Estimated by a model fitted to DFT

estimated HSE06 predicts that boron substituting for aluminum next to a Fe_i interstitial in wurtzite AlN in P63mc has a neutral complex dissociation energy of 0.8 eV.
surrogate HSE06 gives W in place of one La atom next to interstitial Mn in hexagonal La2O3 in P-3m1 (remark: shallow levels aren't counted) a thermodynamic -2/-3 level above the valence band of 4.85 eV.
ML-estimated HSE06 predicts that Sn substituting for Al next to a vacancy on the O site in alpha-Al2O3 has a neutral complex dissociation energy of 2.37 eV.
surrogate HSE06 gives W on Hf's site next to W on Hf's site in monoclinic HfO2 in P21/c (remark: shallow levels aren't counted) a location of ε(+2/+1) above the valence band edge of 3.28 eV.